Formula; Space group; System; Functional; Remark; Result
MgIn2Se2I2; R-3m; temperature: 300; ML-r²SCAN+rVV10; -; mean lattice thermal conductivity with one isotope of each element at 300 K by the Boltzmann equation in r2SCAN 4.1 W/(m K)
dilithium peroxide; #189; -; ML-DFT (r2SCAN); -; electronic permittivity 2.70
Sr2GaRhO5 (strontium gallium rhodium oxide); #36; -; ML-DFT (r2SCAN); without LO-TO splitting; top optical phonon 668 cm-1
c-BN(110)/Nb5Si3 interface; -; -; ML-r²SCAN with HSE06 band edges; this method failed a lab check; electron barrier 2.92 eV
Mn3Ag2F4 (manganese silver fluoride); #164; -; ML-r²SCAN, quasi-harmonic to first order; -; mean linear thermal expansion at 300 K by r2SCAN 21.5 10⁻⁶/K
1L-MoSi2N4 supported on Re(10-10); -; -; ML-r²SCAN+rVV10; -; unrelaxed work of separation 0.53 J/m²
yttrium vanadate; #88; substitutional zirconium on the yttrium site (Zr_Y); ML-r²SCAN with HSE06 band edges; further charges may be stable; transition level above valence band (+1/0) 3.32 eV
Ba8In10O5(BO3)12; #2; -; ML-DFT (r2SCAN); -; predicted band gap 3.07 eV